Surrogate-model predictions

## polar orthorhombic HfO2, V_O-mediated N_O diffusion, charge state -1
ML-estimated DFT-HSE06 results
migration barrier: 2.71 eV

## 3C-SiC, V_C-mediated Bi_C diffusion, charge state 0
ML-predicted DFT-r2SCAN results
migration barrier: 5.89 eV

## wurtzite GaN, V_Ga-mediated Re_Ga diffusion, charge state -2
ML-predicted DFT-HSE06 results
migration barrier: 2.85 eV